| formula | functional | remark | W<sub>sep</sub> [J m⁻²] |
|---|---|---|---|
| C2/m Sr2Ru3O10(110) on Fm-3m Au(100) | ML-r2SCAN+rVV10 | this method failed a lab check | 1.3 |
| ZrSi<sub>2</sub>(010)/cubic CdS(110) interface | ML-r2SCAN+rVV10 | this method failed a lab check | 1.7 |